| compound | symmetry | functional | reflectance (650 nm) [%] |
|---|---|---|---|
| orthorhombic Mg6AlIr | Amm2 | ML-r2SCAN | 69.7 |